formula  symmetry  method  result
Mg2HfTiN4  P2/m  ML-r2SCAN meta-GGA  highest longitudinal phonon frequency at gamma 707 cm-1
rhombohedral Na<sub>7</sub>Te<sub>10</sub>  R32  ML-r²SCAN+rVV10  electron mass (along c) 0.9 m_e